Estimated by a model fitted to DFT

compound  theory  remark  separation work [J m⁻²]
hexagonal La₁₀Si₈O₃(101̄0)/orthorhombic LaGaO₃(110)  surrogate r²SCAN+rVV10  this method failed a lab check: work of separation  1.6
cubic CdSe(100)/tetragonal Ca₄As₂O(001)  surrogate r²SCAN+rVV10  -  0.9
Fm-3m LaMg3(100) on Pm-3n Mo3Ge(100)  surrogate r²SCAN+rVV10  -  2.7
P4/mmm NbIr(101) on P-3m1 Ho2O2Se(01-11)  surrogate r²SCAN+rVV10  this method failed a lab check: work of separation  1.8
CrB-type TaB(010)/tetragonal FeNi(100)  surrogate r²SCAN+rVV10  -  4.6
Fm-3m TaN(100) on I4/mcm CoSn2(101)  surrogate r²SCAN+rVV10  -  1.7
TaN(112̄0) (P6̄m2)/hexagonal YCu₅(0001)  surrogate r²SCAN+rVV10  -  3.4
1T-PtTe₂(0001)/rock-salt TbN(100)  surrogate r²SCAN+rVV10  this method failed a lab check: work of separation  0.7
cubic BaZrO₃(110)/monoclinic Cu₂SiS₃(010)  surrogate r²SCAN+rVV10  -  1.4
bcc Ta(110)/trigonal Zr₅Te₆(101̄0)  surrogate r²SCAN+rVV10  -  2.7
Pnma ZrGe(010) on Fm-3m Pt(111)  surrogate r²SCAN+rVV10  -  4.4
WC-type ZrTe(101̄0)/orthorhombic Y₄C₅(010)  surrogate r²SCAN+rVV10  -  1.2
F-43m NbRuSb(110) on Cmcm Gd3NbO7(100)  surrogate r²SCAN+rVV10  -  1.6
P-4m2 AlInP2(001) [zincblende (100)] on I-42d ZnGeAs2(100)  surrogate r²SCAN+rVV10  -  2.4
hexagonal WC(112̄0)/hexagonal NbSi₂(0001)  surrogate r²SCAN+rVV10  -  4.3
Fm-3m La(111) on Fm-3m NaF(100)  surrogate r²SCAN+rVV10  this method failed a lab check: work of separation  0.5